{"formula": "Pd(001)/MgO(110)", "xc": "ML-r2SCAN+rVV10 with HSE06 band edges", "electron barrier height [eV]": 3.6}
{"formula": "Sn", "sg": "I4₁/amd, tetragonal", "case": "dilute limit of La doping", "xc": "ML-r²SCAN", "enthalpy of solution from the pure element [eV]": -1.6}